Surrogate-model predictions

Crystal & Symmetry & System & Theory & Result \\
\hline
bulk 2H-MoS2 & - & O_S substitutional defect in the first coordination shell of the Ge-on-Mo substitution & surrogate HSE06 & fixed-charge binding energy (q = -2) 0.19 eV \\
3C-SiC & - & substitutional Cl on the C sublattice diffusing with a C vacancy in the -1 charge state & ML-r2SCAN & migration energy 4.09 eV \\
zinc-blende GaP & F-43m & La_Ga-Sn_Ga pair & ML-estimated HSE06 & binding energy (positive if they attract) (Fermi level at mid-gap) 0 eV \\
diamond cubic Si & - & C_i-Ni_i pair & ML-estimated HSE06 & binding energy (positive if they attract) (C_i(+1) + Ni_i(0) → C_i–Ni_i(+1)) 0.73 eV \\